Properties predicted by machine learning for known or invented materials

[ML-r2SCAN] ZrTiY2 (I4/mmm): E_f = 0.13 eV per atom
[ML-r2SCAN] Sr dissolved in Co (hcp) at 400 K: grain-boundary segregation free energy ΔG_seg = -1.87 eV